Estimates, from a fitted model

# ML-estimated band-gap energy [eV]; ML-estimated bulk modulus B [GPa]; ML-estimated volume per atom [Å³]
terbium iron selenide Tb2FeSe4, 0.90 63 24.6
cadmium calcium oxide Cd0.03Ca0.97O, 6.53 113 13.86
FeHCaN2, 1.45 80 11.62
potassium rubidium bismuth chloride K2RbBiCl6 (Fm-3m), 3.26 15.1 32.4
potassium zirconium bismuth oxide K5Zr6Bi3O19, 3.36 111 14.80
RbHo2Ag3S5, 2.36 56 23.0
zinc platinum oxide ZnPtO2, 1.36 195 11.53
InSb0.1P0.9, 1.12 66 26.2
P0.8As0.2BrOF8, 4.71 10.6 14.80
WSe2Br2, 1.58 17.9 28.2
Ag3BP2O8 (P-1), 3.68 64 12.23
Si0.99Ge0.01C, 2.83 222 10.35
K2NReO6, 3.34 23.2 15.96
Ba2GeSb2, 0.46 34.4 35.4
Si0.3Ge0.7O2, 5.87 53 12.87
Sr(OH)Br, 5.75 29.9 19.29
Gd3MoCl3O6, 3.12 96 15.38
cadmium carbide Cd2C, 0.68 94 16.28
dysprosium(III) hydride, 2.55 89 9.58
ErSeBr, 3.06 26.2 29.9
As2C4Cl6H14Pb, 3.22 10.1 14.74
barium lithium arsenide BaLiAs, 1.31 37.2 26.9
Sr3AsN, 1.21 55 26.0
Eu0.95Y0.05CdGeS4, 2.52 45.0 23.9